ML-DFT (r2SCAN) gives V$_{2}$W$_{6}$Al [#12] an interband ε2 (1.25 eV) of 43.4.

ML-DFT (r2SCAN) gives SrLaAl$_{4}$ [#216] an interband ε2 (1.25 eV) of 32.7.

ML-DFT (r2SCAN) gives HfYbZn$_{2}$ [#123] an interband ε2 (1.25 eV) of 23.3.

ML-DFT (r2SCAN) predicts that LaGaSnGe [#47] has an interband ε2 (1.25 eV) of 38.8.

ML-DFT (r2SCAN) gives Pt$_{2}$AuZn$_{2}$ [#127] an interband ε2 (1.25 eV) of 22.0.

ML-DFT (r2SCAN) predicts that Sc$_{4}$ZnPTe$_{2}$ [#187] has an interband ε2 (1.25 eV) of 13.3.

ML-DFT (r2SCAN) predicts that NbWIn$_{6}$ [#187] has an interband ε2 (1.25 eV) of 27.0.

ML-DFT (r2SCAN) gives La$_{2}$IrZn [#11] an interband ε2 (1.25 eV) of 27.4.

ML-DFT (r2SCAN) predicts that Zn$_{8}$RuAu$_{2}$ [#12] has an interband ε2 (1.25 eV) of 34.4.

ML-DFT (r2SCAN) gives Au$_{2}$Zn$_{2}$Al [#12] an interband ε2 (1.25 eV) of 29.0.

ML-DFT (r2SCAN) predicts that Nb3V3Pt2 [Pmmm] has an interband ε2 (1.25 eV) of 50.9.

ML-DFT (r2SCAN) predicts that Hf$_{3}$Th$_{3}$SnSb$_{2}$ [#189] has an interband ε2 (1.25 eV) of 28.9.

ML-DFT (r2SCAN) predicts that BaAu$_{2}$Pd [#62] has an interband ε2 (1.25 eV) of 19.7.

ML-DFT (r2SCAN) predicts that Zr$_{2}$Sn$_{4}$Pd$_{9}$Pt$_{9}$ [#166] has an interband ε2 (1.25 eV) of 34.7.

ML-r²SCAN+rVV10 predicts that V3AlBi [R3m] has an interband ε2 (1.25 eV) of 23.7.

ML-DFT (r2SCAN) gives Mo$_{2}$NiPt$_{8}$ [#12] an interband ε2 (1.25 eV) of 63.

ML-r²SCAN+rVV10 predicts that MgFe2P2Ir [P-3m1] has an interband ε2 (1.25 eV) of 24.5.

ML-DFT (r2SCAN) predicts that Sr$_{2}$Zn$_{2}$Sc [#65] has an interband ε2 (1.25 eV) of 22.2.

ML-DFT (r2SCAN) predicts that Ca$_{3}$Zn$_{3}$Ga$_{8}$ [#71] has an interband ε2 (1.25 eV) of 35.5.

ML-DFT (r2SCAN) gives Ta3Nb2Ni [Imma] an interband ε2 (1.25 eV) of 46.1.

ML-DFT (r2SCAN) predicts that ScRhRuAl [#216] has an interband ε2 (1.25 eV) of 14.5.

ML-DFT (r2SCAN) predicts that Hf$_{4}$TiMn$_{8}$NbSi$_{8}$ [#59] has an interband ε2 (1.25 eV) of 31.2.

ML-DFT (r2SCAN) predicts that Ir$_{2}$PdGa$_{3}$ [#123] has an interband ε2 (1.25 eV) of 20.3.

ML-DFT (r2SCAN) gives La$_{2}$InSr [#123] an interband ε2 (1.25 eV) of 30.2.

ML-DFT (r2SCAN) predicts that Hf$_{3}$Se [#182] has an interband ε2 (1.25 eV) of 27.0.

ML-DFT (r2SCAN) gives Cu$_{2}$C [#83] an interband ε2 (1.25 eV) of 12.3.

ML-DFT (r2SCAN) gives Y$_{4}$MgIn$_{11}$Au$_{2}$ [#47] an interband ε2 (1.25 eV) of 40.2.

ML-DFT (r2SCAN) predicts that Ba2Pd3Ge5 [Ibam] has an interband ε2 (1.25 eV) of 25.8.

ML-DFT (r2SCAN) gives Sc$_{3}$Ru$_{3}$AlGa$_{2}$ [#189] an interband ε2 (1.25 eV) of 29.5.

ML-DFT (r2SCAN) gives Rh$_{4}$V$_{2}$Bi$_{3}$ [#12] an interband ε2 (1.25 eV) of 35.4.

ML-DFT (r2SCAN) predicts that Pr$_{15}$Y$_{2}$Al$_{14}$NiRu$_{9}$ [#8] has an interband ε2 (1.25 eV) of 29.7.

ML-DFT (r2SCAN) gives Cu$_{3}$Au$_{4}$In [#71] an interband ε2 (1.25 eV) of 10.2.